# Learned estimates of DFT results for possibly hypothetical materials (not first-principles results)

Compound & Space group & Case & Method & Remark & Result \\
\hline
SrSnO$_3$/KTaO$_3$ heterojunction on BiScO$_3$(001) & - & - & an ML model of a dielectric-dependent hybrid+SOC & this method failed a lab check & hole barrier from the first layer into the second -0.50 eV \\
amorphous Mg7Se65Sn28 & - & - & ML-r2SCAN+rVV10 & a learned potential made the glass & Young's modulus 24.6 GPa \\
cubic SrZrO$_3$(100)/tetragonal SnF$_4$(001) heterostructure & - & - & ML-r2SCAN+rVV10 with HSE06 band edges & - & valence offset (film less substrate) 4.59 eV \\
La$_2$Lu$_4$O$_9$ & P$\bar{1}$, no. 2 & - & ML-hybrid DFT (HSE06) & without LO-TO splitting & highest zone-center phonon frequency 650 cm⁻¹ \\
ordered CsTe$_{0.5}$Se$_{1.5}$ & P2$_1$/c, no. 14 & - & ML-r2SCAN and r2SCAN+rVV10 & - & electronic permittivity 4.17 \\
La3Au2Ge2 & C2/m & - & ML-DFT (r2SCAN) & - & plasma frequency 2.68 eV \\
Rh (rhodium) & - & Pd at infinite dilution & ML-DFT (r2SCAN) & - & heat of solution from its element 0.32 eV \\
monolayer MoS2 on WSi2(110) & - & - & ML-r2SCAN+rVV10 with HSE06 band edges & this method failed a lab check & electron barrier 0.50 eV \\
In$_2$TeSe$_2$ & Immm, no. 71 & Te$_{i}$ defect, at the allowed chemical potentials that minimize its formation energy & ML-r2SCAN+rVV10 with HSE06 band edges & further charges may be stable & formation energy with Fermi level in mid gap 0.69 eV \\
C11H10Br2N4 & C2/c & - & ML-r2SCAN+rVV10 & - & formation energy 0.03 eV per atom \\
VSn$_2$ & P6$_2$22, no. 180 & vacancy-mediated Sn self-diffusion, path: the easiest & ML-r2SCAN on a learned potential's paths & - & migration barrier 0.40 eV \\
amorphous Se-Ge-Si-Te (43 at.% Ge, 9 at.% Si and 2 at.% Te, balance Se) & - & - & ML-r2SCAN+rVV10 & a learned potential made the glass & Young's modulus 30.7 GPa \\
DyRe$_3$O$_{12}$ & P6$_3$/m, no. 176 & - & ML-DFT (r2SCAN) & - & hole mass 14.5 m_e \\
(10$\bar{1}$1)-oriented Tm$_2$I$_2$Co$_{15}$ surface & R$\bar{3}$m, no. 166 & - & ML-RPBE & - & adsorption energy of O by RPBE -0.82 eV \\
CuMnPd2O6 & C2/c & - & ML-r2SCAN+U & - & hole mass 4.1 m_e \\
cubic antiperovskite Ca$_3$PN(110)/cubic CrN(100) heterostructure & - & - & ML-r2SCAN+rVV10 with HSE06 band edges & - & valence offset (film less substrate) 1.08 eV \\
Mg$_8$SeS$_3$O$_4$ & P2$_1$/c, no. 14 & interstitial O (O$_{i}$) diffusion, path: the easiest & ML-r2SCAN on a learned potential's paths & - & migration barrier 0.68 eV \\
(01$\bar{1}$2)-oriented Mg$_3$Sc$_3$Al$_4$Pd$_6$Rh$_2$ surface & P$\bar{3}$m1, no. 164 & - & ML-DFT (r2SCAN) & - & work function 3.99 eV \\
Au & Fm-3m & dilute La solute & ML-DFT (r2SCAN) & - & heat of solution from its element -2.16 eV \\
amorphous aluminum hafnium yttrium bismuth oxide (Al$_{0.46}$Hf$_{0.26}$Y$_{0.22}$Bi$_{0.06}$O$_{1.63}$) & - & - & ML-r2SCAN+rVV10 & a learned potential made the glass & density 5.99 g/cm³ \\
amorphous Zr-Bi-O (cation ratio Zr:Bi = 77:23) & - & - & ML-r2SCAN+rVV10 & a learned potential made the glass & formation energy -3.19 eV/atom \\
crystalline Ru$_3$PtN$_4$ gate electrode on amorphous Al$_2$O$_3$ & - & - & ML-DFT (r2SCAN) & a learned potential made the glass; this method failed a lab check & effective work function 4.54 eV \\
BeIn$_6$As$_4$Se$_4$ & P$\bar{4}$2m, no. 111 & - & ML-r2SCAN+rVV10 & - & mean electron effective mass 0.088 electron masses \\
Hg$_x$Zn$_{1-x}$Te (x = 0.5)/CdTe heterojunction on InSb(110) & - & - & ML-HSE06+SOC & this method failed a lab check & hole barrier from the first layer into the second 0.33 eV \\